Calculated results with some random noise added

At the approximate HSE06 level, Ge on Y's site next to interstitial O in bixbyite Y2O3 (remark: Ge_Y–O_i(-1) is lower with its parts further apart) shows a -1/-3 level below the conduction band minimum of 1.68 eV.
According to approximate HSE06, a vacancy on the nitrogen site beside a carbon atom occupying a nitrogen site in β-Si3N4 has a ε(0/-1) measured down from the conduction band edge of 1.92 eV.
At the approximate HSE06 level, substitutional Mg on the Hf site immediately neighbouring the Sc_Hf substitutional defect in monoclinic HfO2 (remark: the host may rearrange around Mg_Hf–Sc_Hf(+2); the host may rearrange around Mg_Hf–Sc_Hf(+1)) shows a CBM-referenced depth of ε(+2/+1) of 5.84 eV.
According to approximate HSE06, the As_N substitutional defect paired with As at a site normally held by N at nearest-neighbour distance in wurtzite GaN has a E_C − ε(+2/+1) of 1.87 eV.
According to approximate HSE06, Al on Ge's site next to N on O's site in rutile GeO2 (remark: Al_Ge–N_O(+3) has rearranged away from the named sites) has a +3/-1 transition level relative to the CBM (downward) of 2.53 eV.
At the approximate HSE06 level, Be on B's site next to a vacancy of B in cubic BN (remark: Be_B–v_B can rearrange into a lower defect) shows a -1/-2 level below the conduction band minimum of 3.56 eV.
According to approximate HSE06, La on Zr's site next to Y on Zr's site in monoclinic ZrO2 (P21/c) (remark: the host may rearrange around La_Zr–Y_Zr(+1)) has a CBM-referenced depth of ε(+1/0) of 5.02 eV.
At the approximate HSE06 level, the B-on-Si substitution with F substituting for O as its nearest neighbour in hafnon, HfSiO4 shows a transition level below conduction band (+1/0) of 6.71 eV.
At the approximate HSE06 level, the nearest-neighbour configuration of one H atom in an interstitial position and C substituting for O in α-quartz SiO2 (P3221) shows a transition level below conduction band (0/-1) of 2.63 eV.